Estimated by a model fitted to DFT

With surrogate DFT-HSE06, we obtain for a nickel interstitial complexed with a substitutional gold impurity in Si an E<sub>bind</sub> (positive if bound) for Fermi energy at the conduction band edge of 0.71 eV. Calculations on interstitial C next to interstitial Na in 4H-SiC [P63mc] with estimated DFT-HSE06 yield an E<sub>bind</sub> (positive if bound) for Fermi energy at the valence band edge of -0.74 eV. Calculations on Li on Ga's site next to interstitial Ga in wurtzite GaN [P63mc] with estimated DFT-HSE06 yield an E<sub>bind</sub> (positive if bound) for neutral pair from neutral constituents of 7.82 eV. With surrogate DFT-HSE06, we obtain for a hydrogen interstitial complexed with titanium substituting for hafnium in ferroelectric orthorhombic HfO<sub>2</sub> an E<sub>bind</sub> (positive if bound) for (Ti<sub>Hf</sub>–H<sub>i</sub>)[2-] from Ti<sub>Hf</sub>[1-] + H<sub>i</sub>[1-] of 0.03 eV. Calculations on a nickel interstitial complexed with aluminum substituting for copper in Cu<sub>2</sub>O [Pn-3m, No. 224] with ML-predicted DFT-HSE06 yield an E<sub>bind</sub> (positive if bound) for (Al<sub>Cu</sub>–Ni<sub>i</sub>)[0] from Al<sub>Cu</sub>[0] + Ni<sub>i</sub>[0] of 0.15 eV. With surrogate DFT-HSE06, we obtain for a vanadium interstitial complexed with lanthanum substituting for aluminum in AlN an E<sub>bind</sub> (positive if bound) for (La<sub>Al</sub>–vanadium<sub>i</sub>)[3+] from La<sub>Al</sub>[0] + vanadium<sub>i</sub>[3+] of 0.5 eV. Calculations on sulfur substituting for oxygen complexed with calcium substituting for hafnium in ordered Hf<sub>0.5</sub>Zr<sub>0.5</sub>O<sub>2</sub> [Pc, No. 7] (an ordered alloy) with ML-DFT-HSE06 yield an E<sub>bind</sub> (positive if bound) for (Ca<sub>Hf</sub>–S<sub>O</sub>)[4+] from Ca<sub>Hf</sub>[0] + S<sub>O</sub>[4+] of 2.89 eV. With ML-DFT-HSE06, we obtain for molybdenum substituting for aluminum complexed with lanthanum substituting for aluminum in alpha-Al<sub>2</sub>O<sub>3</sub> [R-3c, No. 167] an E<sub>bind</sub> (positive if bound) for (La<sub>Al</sub>–Mo<sub>Al</sub>)[2-] from La<sub>Al</sub>[0] + Mo<sub>Al</sub>[2-] of 0.62 eV.